Estimates, from a fitted model

The ML-estimated elastic constant C13 associated with Sc$_{0.9}$Cd$_{0.1}$AsO$_{4}$ is 446 GPa.
Quick answer: Zr3GeC2 has a room-temperature ML-estimated transverse sound speed of 4.18 km·s⁻¹.
Summary
GdSb$_{12}$Ru$_{4}$
ML-estimated bulk modulus B: 93 GPa
The ML-estimated fundamental gap of ScK$_{2}$YS$_{4}$ is 3.4 eV at ambient temperature.
Product: KLu$_{2}$Cu$_{3}$Se$_{5}$
ML-estimated fundamental gap: 1.73 eV
The standard ML-estimated transverse sound speed of Rb$_{2}$Ni$_{2}$TaZnSb$_{6}$ is 1.9 km/s.
Sample: Mg$_{0.5}$Sr$_{0.5}$O. Known ML-estimated band gap: 5.61 eV.
Input parameters for RbTa$_{0.38}$Nb$_{0.001}$O$_{3.619}$: ML-estimated low-frequency dielectric constant = 8.1
So the ML-estimated band gap of SiPPd is 1.24 eV.
In addition, the ML-estimated band gap E_g of Cs$_{2}$LuAgBr$_{6}$ is 4.23 eV.
Datasheet — Sr8Li3Nb3In2O20
ML-estimated bandgap ........ 3.52 eV
Q: What is the ML-estimated cell parameter a of Cr$_{3}$Co$_{8}$Si$_{5}$ (#221)?
A: 4.635 Å.